## InGaMo2O8 [P-3m1], at 300 K
ML-r²SCAN+U results
κph: 1.3 W/(m K)

## Ba2AlPC3N8 [P-1]
ML-r2SCAN meta-GGA results
zone-center wavenumber νLO of the highest longitudinal mode: 2280 cm⁻¹

## MnSbSe4 [C2/m]
ML-r2SCAN meta-GGA results
Poisson's ratio (μ): 0.26

## Ta3N2 [C2/m]
ML-r2SCAN meta-GGA results
imaginary dielectric function ε2(633 nm): 22